Machine-learning estimates, not calculations

Fm-3m PrH2(110) on Pa-3 PdSb2(100) | ML-r2SCAN+rVV10 | ideal work of separation 1.48 J/m2
Cmmm Ta5B6(010) on Pm-3m BaZrO3(100) | ML-r2SCAN+rVV10 (remark: this method failed a lab check: work of separation) | ideal work of separation 1.56 J/m2
Pd(001) on N-ended Ti3AlN(111) (antiperovskite structure) | ML-r2SCAN+rVV10 (remark: this method has passed no lab check, and failed one on pairs that react) | ideal work of separation 3.96 J/m2
ZnSiO₃(110) (C2/c)/ZnS(110) (F4̄3m) interface | ML-r2SCAN+rVV10 | ideal work of separation 0.45 J/m2
HoRh(111) (Pm3̄m)/MoSi₂(101) (I4/mmm) interface | ML-r2SCAN+rVV10 | ideal work of separation 3.94 J/m2
TaC(100) (Fm3̄m)/LaSn₃(100) (Pm3̄m) interface | ML-r2SCAN+rVV10 | ideal work of separation 1.49 J/m2
ThIr₅(101̄0) (P6/mmm)/MoS₂(0001) (R3m) interface | ML-r2SCAN+rVV10 (remark: this method failed a lab check: work of separation) | ideal work of separation 1.68 J/m2
Co(110) (Fm3̄m)/MgS(100) (Fm3̄m) interface | ML-r2SCAN+rVV10 (remark: this method failed a lab check: work of separation) | ideal work of separation 1.6 J/m2